Estimated by a model fitted to DFT

Task: estimate the ML-predicted r²SCAN+rVV10 result for P63/mmc Hf(10-10) on P6/mmm TiB2(0001).
Answer: W_sep 7.9 J/m^2

Q: What does ML-predicted r²SCAN+rVV10 give for orthorhombic TaNi₃(001) with a hexagonal MoC(11-20) overlayer?
A: The W_sep is 4.4 J/m^2.

Q: What does ML-predicted r²SCAN+rVV10 give for I4/mmm TiGa3(112) on C2/c BiO2(100) (remark: this method failed a lab check: work of separation)?
A: The W_sep is 2.1 J/m^2.

Q: What does ML-predicted r²SCAN+rVV10 give for tetragonal CaZnF₄(101) with a tetragonal CuAl₂(101) overlayer (remark: this method failed a lab check: work of separation)?
A: The W_sep is 1.4 J/m^2.

Q: What does ML-predicted r²SCAN+rVV10 give for tetragonal MgGeP₂(100) with a cubic NbRh₃(110) overlayer (remark: this method failed a lab check: work of separation)?
A: The W_sep is 3.4 J/m^2.

Task: estimate the ML-predicted r²SCAN+rVV10 result for Ce(111) on NiSi(111) (remark: this method has passed no lab check, and failed one on pairs that react).
Answer: W_sep 3.2 J/m^2

Q: What does ML-predicted r²SCAN+rVV10 give for Fm-3m Cu(111) on R-3m Ca2AsI(10-11) (remark: this method failed a lab check: work of separation)?
A: The W_sep is 0.8 J/m^2.

Q: What does ML-predicted r²SCAN+rVV10 give for cubic LuS(100) with a cubic HoTl(111) overlayer?
A: The W_sep is 1.3 J/m^2.

Q: What does ML-predicted r²SCAN+rVV10 give for Fm-3m TiC(100) on Fm-3m VH2(110)?
A: The W_sep is 2.5 J/m^2.

Task: estimate the ML-predicted r²SCAN+rVV10 result for monoclinic ScAl₃N₄(010) [wurtzite (11-20)] with an orthorhombic FeAs₂(010) overlayer.
Answer: W_sep 1.2 J/m^2

Q: What does ML-predicted r²SCAN+rVV10 give for monoclinic MoO₂(100) with a trigonal PtSe₂(0001) overlayer?
A: The W_sep is 0.5 J/m^2.

Q: What does ML-predicted r²SCAN+rVV10 give for I4/mcm V5Si3(100) on I4/mmm NbGa3(101)?
A: The W_sep is 3.9 J/m^2.

Task: estimate the ML-predicted r²SCAN+rVV10 result for tetragonal ZrO₂(101) with a hexagonal Ru(10-11) overlayer (remark: this method failed a lab check: work of separation).
Answer: W_sep 1.7 J/m^2

Task: estimate the ML-predicted r²SCAN+rVV10 result for cubic Ca₃PN(100) with a tetragonal Ba₂ZrO₄(001) overlayer.
Answer: W_sep 0.9 J/m^2

Q: What does ML-predicted r²SCAN+rVV10 give for orthorhombic La₂TiO₅(100) with a cubic Al(100) overlayer (remark: this method failed a lab check: work of separation)?
A: The W_sep is 1.4 J/m^2.

Task: estimate the ML-predicted r²SCAN+rVV10 result for cubic Co(111) with an orthorhombic PtGe₂(101) overlayer.
Answer: W_sep 2.9 J/m^2

Task: estimate the ML-predicted r²SCAN+rVV10 result for cubic LaMg(110) with a hexagonal Sr(10-11) overlayer.
Answer: W_sep 1 J/m^2

Q: What does ML-predicted r²SCAN+rVV10 give for rhombohedral RbSmO₂(10-14) with a hexagonal WSe₂(0001) overlayer?
A: The W_sep is 0.4 J/m^2.

Task: estimate the ML-predicted r²SCAN+rVV10 result for trigonal Pr₂O₂Se(01-11) with a cubic Al(111) overlayer (remark: this method failed a lab check: work of separation).
Answer: W_sep 0.9 J/m^2

Task: estimate the ML-predicted r²SCAN+rVV10 result for cubic ThO₂(110) with a cubic BaO(100) overlayer.
Answer: W_sep 1.4 J/m^2

Q: What does ML-predicted r²SCAN+rVV10 give for Pnma ThSe2(001) on Pnma MgB4(100)?
A: The W_sep is 1.5 J/m^2.

Q: What does ML-predicted r²SCAN+rVV10 give for tetragonal NbPd₃(112) with a cubic VN(100) overlayer?
A: The W_sep is 2.4 J/m^2.

Q: What does ML-predicted r²SCAN+rVV10 give for Pm-3m ScRh3(100) on Ibam Na3AgO2(001) (remark: this method failed a lab check: work of separation)?
A: The W_sep is 1.3 J/m^2.

Q: What does ML-predicted r²SCAN+rVV10 give for cubic NaCl(110) with a tetragonal BaNb₄O₆(001) overlayer (remark: this method failed a lab check: work of separation)?
A: The W_sep is 0.8 J/m^2.